1. Sn2KRbSb2 (P3m1), Sb-site vacancy: ML-HSE06 (remark: further charges may be stable) E(0/+1) - E_VBM 0.08 eV
2. Ga3PtCa (I4mm), (213) facet: ML-r²SCAN surface energy σ 1.05 J/m2
3. InAg2GeS4 (I-4): ML-PBEsol + spin-orbit coupling bulk resistivity at room temperature 115 uOhm cm
4. GaBa3O (Pnma), (102) facet: ML-r²SCAN+rVV10 work function φ 2.29 eV
5. amorphous Mo72Al21Zr7 oxide: ML-r²SCAN with HSE06's shift (remark: a learned potential made the glass; this method failed a lab check) estimated optical band gap Eg from the Tauc plot 4.05 eV
6. Au3Ag2Sc20O15 (R-3m): ML-HSE06 estimated bandgap 0.00 eV
7. FrCsSiHg3Te6 (C2/c): ML-r²SCAN+rVV10 bulk modulus K 18.2 GPa
8. amorphous Ge47Te29Se24: ML-r²SCAN+rVV10 (remark: a learned potential made the glass) formation energy per atom (E_form) -0.02 eV/atom
9. Fe2SrC2 (Fddd), carbon–strontium anti-site defect pair, charge: 0: ML-r²SCAN swap energy ΔE_swap for two nearby atoms 7.93 eV
10. Ti dissolved in Au at 500 K: ML-r²SCAN grain boundary segregation free energy -0.14 eV
11. Ga3Ni (I4/mmm): ML-r²SCAN formation energy -0.17 eV/atom
12. NaCrP2O8 (P-1): ML-r²SCAN+U formation energy -2.18 eV/atom
13. Ge2VO6Sb (P1), (10-1) facet: ML-r²SCAN IP 5.23 eV
14. crystalline Ir3Si/a-SiO2: ML-r²SCAN (remark: a learned potential made the glass) unrelaxed Wad 0.63 J/m2
15. HgTmKS3 (Cmcm): ML-r²SCAN+rVV10 bulk modulus K 34.9 GPa
16. Dy2BeSe4 (Fd-3m): ML-r²SCAN formation energy -1.73 eV/atom